Surrogate-model predictions

ML-estimated r2SCAN+rVV10 gives Sb(0001) on HfO2(001) (baddeleyite structure) (remark: this method failed a lab check: a work of adhesion's change between two substrates) an interfacial cleavage energy of 0.5 J m⁻².

ML-estimated r2SCAN+rVV10 predicts that trigonal Pr2O2S(0001) with a cubic CaO(100) overlayer has a work of separation (WoS) of 0.8 J m⁻².

ML-estimated r2SCAN+rVV10 gives half-Heusler ThNiSn(110) with a trigonal PtSe2(0001) overlayer (remark: this method failed a lab check: work of separation) a work of separation (WoS) of 1.5 J m⁻².

ML-estimated r2SCAN+rVV10 gives rhombohedral InSe(0001) with a hexagonal Ni3N(0001) overlayer (remark: this method failed a lab check: work of separation) a work of separation (WoS) of 1.2 J m⁻².

ML-estimated r2SCAN+rVV10 predicts that cubic SrS(100) with a tetragonal Mn2Au(001) overlayer (remark: this method failed a lab check: work of separation) has a work of separation (WoS) of 0.9 J m⁻².

ML-estimated r2SCAN+rVV10 gives orthorhombic CsS(010) with a hcp Er(0001) overlayer (remark: this method failed a lab check: work of separation) a work of separation (WoS) of 1.7 J m⁻².

ML-estimated r2SCAN+rVV10 gives P42/mnm MgF2(100) on I4/mcm KN3(112) a work of separation (WoS) of 0.5 J m⁻².

ML-estimated r2SCAN+rVV10 gives Fd-3m ZnGa2O4(100) on P-3m1 CaMg2N2(0001) a work of separation (WoS) of 1.7 J m⁻².

ML-estimated r2SCAN+rVV10 predicts that L12 VIr3(100) with a hexagonal LaZn5(10-10) overlayer has a work of separation (WoS) of 4.4 J m⁻².

ML-estimated r2SCAN+rVV10 gives MAX-phase Ti2AlN(0001) with a tetragonal WSi2(110) overlayer a work of separation (WoS) of 5.2 J m⁻².

ML-estimated r2SCAN+rVV10 gives chalcopyrite CuAlTe2(001) with an orthorhombic Cr3C2(001) overlayer (remark: this method failed a lab check: work of separation) a work of separation (WoS) of 2 J m⁻².

ML-estimated r2SCAN+rVV10 predicts that Fm-3m Cu(100) on I4/mcm Ba3SiO5(001) (remark: this method failed a lab check: work of separation) has a work of separation (WoS) of 1 J m⁻².